These calculated values have been blurred a little, so none is exact

crystal  system  theory  binding energy (positive if they attract) (Nb_Hf(+1) + Sc_Hf(0) → Nb_Hf–Sc_Hf(+1)) [eV]
m-HfO2  Nb-on-Hf substitution as a nearest neighbour of Sc substituting for Hf  approximate HSE06  0.24